These calculated values have been blurred a little, so none is exact

crystal & system & functional & remark & binding energy, neutral complex from neutral partners [eV] \\
\hline
monoclinic HfO2 & Sr on Hf's site next to W on Hf's site & approximate HSE06 & the host may rearrange around Sr_Hf(0) & 5.27 \\